ML-r2SCAN gives the (100) surface of MnOs2Cu3 (space group Cmmm) a work function of 4.66 eV.
ML-r2SCAN gives the (100) face of Ti8Al8Cd3SiNi4 (space group I-4m2) a work function of 4.21 eV.